Estimated by a model fitted to DFT

{"compound": "tetragonal SrTiO3", "system": "V_Ti defect as a nearest neighbour of one Sb atom in place of a host Sr atom", "method": "ML-predicted HSE06", "Fermi-level-dependent binding energy at the conduction band's bottom [eV]": 0.15}
{"compound": "InGaZnO4", "space_group": "P2/m", "system": "one Ag atom in place of a host In atom paired with Si at a site normally held by Zn at nearest-neighbour distance, an ordered alloy", "method": "ML-predicted HSE06", "E_B (neutral) [eV]": 5.19}
{"compound": "wurtzite GaN", "system": "single I atom replacing N in the first coordination shell of substitutional Fe on the Ga site", "method": "estimated HSE06", "binding energy for E_F pinned at mid-gap [eV]": 0.58}
{"compound": "ZB GaAs", "system": "F-on-As substitution adjacent to the Mg-on-Ga substitution", "method": "estimated HSE06", "binding energy (Fermi level at the conduction band's bottom) [eV]": 1.04}
{"compound": "CuAu-type InGaAs2", "system": "Fe substituting for In as a nearest neighbour of one F atom in an interstitial position, an ordered alloy", "method": "estimated HSE06", "binding energy, neutral complex from neutral partners [eV]": 0.43}
{"compound": "monoclinic HfO2", "system": "La substituting for Hf directly beside a single N interstitial", "method": "estimated HSE06", "pair binding energy (La_Hf(-1) + N_i(-3) → La_Hf–N_i(-4)) [eV]": -0.17}
{"compound": "rock-salt MgO", "system": "Cl_i-Co_i pair", "method": "estimated HSE06", "fixed-charge binding energy (q = -2) [eV]": 0.32}
{"compound": "3C-silicon carbide", "system": "defect pair of a vanadium atom occupying a silicon lattice site and a carbon-on-silicon antisite defect", "method": "surrogate DFT-HSE06", "binding energy E_b (positive = bound) for (C_Si-vanadium_Si)^• formed from C_Si^× + vanadium_Si^• [eV]": 0.02}
{"compound": "HfZrO4", "space_group": "Pc", "system": "Y on Zr's site next to interstitial O, an ordered alloy", "method": "surrogate HSE06", "binding energy with pair and constituents neutral [eV]": 0.73}
{"compound": "bixbyite In2O3", "system": "zinc at an indium site paired with a vacancy on the oxygen site", "method": "estimated HSE06", "equilibrium binding energy at mid-gap [eV]": 1.44}
{"compound": "zinc-blende GaP", "space_group": "F-43m", "system": "Ga substituting for P paired with Ga replacing a P atom", "method": "ML-predicted HSE06", "pair binding energy (Ga_P(-2) + Ga_P(-2) → Ga_P–Ga_P(-4)) [eV]": -1.02}
{"compound": "2H-WSe2", "system": "first-neighbour pair formed by interstitial K and a single Sr atom replacing W", "method": "ML-predicted HSE06", "fixed-charge binding energy (q = -2) [eV]": 1.19}
{"compound": "diamond-cubic Ge", "space_group": "Fd-3m", "system": "nearest-neighbor pair of a lithium atom at an interstitial site and arsenic at a germanium site", "method": "ML-HSE06", "binding energy (positive if they attract) (between neutral defects) [eV]": 0.05}
{"compound": "anatase TiO2", "space_group": "I41/amd", "system": "interstitial Na beside interstitial Fe", "method": "ML-predicted HSE06", "binding energy (positive if they attract) (Fermi level at mid-gap) [eV]": -0.09}
{"compound": "2H-MoS₂", "space_group": "P6₃/mmc", "system": "complex of an interstitial vanadium atom and a Ca substitutional on Mo", "method": "estimated HSE", "association energy for neutral defects (energy released on pairing) [eV]": 3.33}
{"compound": "silicon", "system": "Au in place of one Si atom paired with Pd at a Si site", "method": "surrogate HSE06", "binding energy evaluated at mid-gap [eV]": 1.51}
{"compound": "α-quartz SiO2", "space_group": "P3221", "system": "Cu_i interstitial beside an extra, interstitial Cu atom", "method": "ML-estimated HSE06", "binding energy of the complex formed via Cu_i(+1) + Cu_i(+2) → Cu_i–Cu_i(+3) [eV]": -1.39}
{"compound": "diamond", "system": "O on C's site next to Te on C's site", "method": "ML-HSE06", "binding energy for O_C(-1) + Te_C(0) → O_C–Te_C(-1) [eV]": 5.73}
{"compound": "β-Si3N4", "system": "S substituting for N as a nearest neighbour of one Ge atom in place of a host Si atom", "method": "estimated HSE06", "neutral-state association energy [eV]": 0.78}
{"compound": "α-Al2O3", "space_group": "R-3c", "system": "N_i interstitial beside a Cl interstitial", "method": "ML-HSE06", "binding energy (attraction positive) for Cl_i(0) + N_i(0) → Cl_i–N_i(0) [eV]": 1.53}
{"compound": "c-BN", "system": "interstitial Li next to interstitial Li", "method": "ML-predicted HSE06", "binding energy (positive if they attract) (Li_i(+1) + Li_i(+1) → Li_i–Li_i(+2)) [eV]": -0.39}
{"compound": "wurtzite AlN", "system": "vacancy of Al next to interstitial Co", "method": "estimated HSE06", "energy lowering upon pairing, v_Al(0) + Co_i(+2) → v_Al–Co_i(+2) [eV]": 3.35}